A fitted model's guesses for possibly hypothetical materials (not simulated directly).

With ML-r2SCAN with HSE06's shift, we obtain for amorphous Nb77Sr18Co5 oxide (remark: a learned potential made the glass; this method failed a lab check) an estimated E_Tauc of 4.24 eV.
With ML-r2SCAN with HSE06's shift, we obtain for amorphous Al44Cr38Ta18 oxynitride with 5% N (remark: a learned potential made the glass; this method failed a lab check) an estimated E_Tauc of 3.91 eV.
Calculations on a-SiCaBON (34.1 at.% Si, 4.1 at.% Ca, 2.4 at.% B, 26.1 at.% O and 33.2 at.% N) with ML-r2SCAN with HSE06's shift (remark: a learned potential made the glass; this method failed a lab check) yield an estimated E_Tauc of 4.98 eV.
With ML-r2SCAN with HSE06's shift, we obtain for amorphous tantalum yttrium oxide (Y/(Ta+Y) = 0.49) (remark: a learned potential made the glass; this method failed a lab check) an estimated E_Tauc of 4.97 eV.
Calculations on amorphous Ta32Si29Hf23Ti16 oxide with ML-r2SCAN with HSE06's shift (remark: a learned potential made the glass; this method failed a lab check) yield an estimated E_Tauc of 4.55 eV.
Calculations on amorphous hafnium germanium tungsten titanium oxide (Ge/(Hf+Ge+W+Ti) = 0.29, W/(Hf+Ge+W+Ti) = 0.21, Ti/(Hf+Ge+W+Ti) = 0.08) with ML-r2SCAN with HSE06's shift (remark: a learned potential made the glass; this method failed a lab check) yield an estimated E_Tauc of 4.29 eV.
Calculations on amorphous hafnium niobium oxide (Hf0.85Nb0.15O2.075) with ML-r2SCAN with HSE06's shift (remark: a learned potential made the glass; this method failed a lab check) yield an estimated E_Tauc of 4.43 eV.
Calculations on amorphous silicon lithium oxide (Si0.79Li0.21O1.685) with ML-r2SCAN with HSE06's shift (remark: a learned potential made the glass; this method failed a lab check) yield an estimated E_Tauc of 7.20 eV.